# Output of a DFT surrogate for known or invented materials

Q: What does an ML model of the study of a defect (r²SCAN+rVV10, against HSE06's band edges, with one trapped carrier's self-interaction removed) give for Al on Zn's site in Cd4ZnTe5 in R3m (remark: further charges may be stable)?
A: The E_f(defect) at EF = (EV + EC)/2 for the most favorable chemical potentials is -0.05 eV.

Task: estimate the ML-r²SCAN result for the (321) surface of Zn3Ni4Mg in I4/mmm, tetragonal.
Answer: surface energy σ 1.77 J/m2

Q: What does an ML model of a dielectric-dependent hybrid + SOC give for a β-Ga1.75Al0.25O3/β-In0.5Al0.5GaO3 heterostructure on β-Al0.5Ga1.5O3(010) (remark: this method failed a lab check)?
A: The valence band lineup (first layer measured from the second layer) is -0.23 eV.

Q: What does ML-r²SCAN+rVV10 give for a two-layer LuOBr slab (remark: this method failed a lab check)?
A: The reversible work of separation per unit interface area is 0.272 J/m2.

Q: What does ML-r²SCAN with HSE06's shift give for amorphous Si50Ta50 oxynitride with 12% N (remark: a learned potential made the glass; this method failed a lab check)?
A: The predicted Eg (Tauc) is 4.26 eV.

Task: estimate the ML-r²SCAN+rVV10 result for amorphous Ag47Ti28B25 oxynitride with 47% N (remark: a learned potential made the glass).
Answer: elastic modulus (E) 80 GPa

Q: What does ML-r²SCAN give for Mg7P2As2 in P-4m2, tetragonal (temperature: 300)?
A: The lattice contribution to the thermal conductivity at 300 K (directional average, single isotope per element, r2SCAN + BTE) is 2.38 W/m-K.

Task: estimate the ML-r²SCAN result for the (310) surface of Al3GaP4 in P-43m, cubic.
Answer: IP 5.68 eV

Task: estimate the ML-r²SCAN result for HgGe2O2C in P-3m1.
Answer: compression modulus 46.9 GPa

Task: estimate the ML-r²SCAN result for the (201) surface of Fe2Ru3 in P-1, triclinic.
Answer: surface energy σ 2.44 J/m2

Q: What does ML-HSE06 with spin-orbit coupling give for CuNb4MgO12 in Pmma, orthorhombic?
A: The predicted E_gap is 3.00 eV.

Task: estimate the ML-r²SCAN result for Cd7MgAs32 in Cmmm, orthorhombic.
Answer: ΔEf -0.05 eV per atom

Task: estimate the ML-r²SCAN with HSE06's shift result for glassy Ge21As9Te61S9 (remark: a learned potential made the glass; this method failed a lab check).
Answer: predicted Eg (Tauc) 0.68 eV

Q: What does ML-r²SCAN give for Pt2YLa2 in P4/mbm, tetragonal?
A: The predicted E_gap is 0.00 eV.

Task: estimate the ML-r²SCAN result for In dissolved in Ru at 600 K.
Answer: free energy of grain boundary segregation -0.74 eV

Q: What does ML-r²SCAN+rVV10 give for monolayer WSSe (S side down) on Ag(110)?
A: The unrelaxed separation energy per unit area is 0.73 J/m2.